Neural-network predictions (not simulated directly)

compound; symmetry; functional; shear modulus [GPa]
YMn4Hf4Al4; I4/mmm; ML-r²SCAN; 68